ML-RPBE predicts that a (10-13)-oriented surface of hexagonal Nb12ZnSn3 (P-6m2, hexagonal) has a DFT (RPBE) adsorption energy for Cl* of -2.3 eV.

an ML model of the study of adsorption in HSE06 (starting from r2SCAN's structures) gives a (100)-oriented surface of cubic Ti3MgC4 (Pm-3m, cubic) a HSE06 adsorption energy of N of -1.1 eV.

ML-RPBE gives the (001) surface of Mg2ScSi2PdPt7 (P4/mmm) a DFT (RPBE) adsorption energy for N* of 0.7 eV.

ML-DFT (r2SCAN) gives the (001) surface of AgZnGeTe3 (P21/c) an energy of sulfur adsorption with the regularized-restored SCAN (r²SCAN) functional of 0.6 eV.

an ML model of the study of adsorption in HSE06+D4 (starting from r2SCAN's structures) gives a (0001)-oriented surface of hexagonal S2ZnC (P63/mmc, hexagonal) an E_ads(S) from HSE06+D4 of 1.2 eV.

ML-RPBE gives the (010) surface of PO (Pmmn) a CH3 adsorption energy (RPBE) of 1.2 eV.

an ML model of the study of adsorption in HSE06 (starting from r2SCAN's structures) predicts that a (001)-oriented surface of tetragonal NdRu2Ge2 (I4/mmm, tetragonal) has a HSE06 adsorption energy of N of 0.5 eV.

ML-RPBE predicts that the (001) surface of Zr4Rh3Cu (Pmmm) has a DFT (RPBE) adsorption energy for H* of -0.6 eV.

ML-DFT (r2SCAN) predicts that the (100) surface of Au2Bi3Ga (P21) has an energy of sulfur adsorption with the regularized-restored SCAN (r²SCAN) functional of -0.2 eV.

an ML model of the study of adsorption in HSE06+D4 (starting from r2SCAN's structures) predicts that a (11-20)-oriented surface of rhombohedral Sr2YSnN3 (R3m, rhombohedral) has an E_ads of HCOO (HSE06+D4) of -3.1 eV.

ML-RPBE predicts that the (112) surface of MnFeZn (I4mm) has a COOH adsorption energy (RPBE) of -1.0 eV.

ML-DFT (r2SCAN) predicts that a (110)-oriented surface of orthorhombic Ru2Au (Immm, orthorhombic) has an energy of hydrogen adsorption with the regularized-restored SCAN (r²SCAN) functional of -0.6 eV.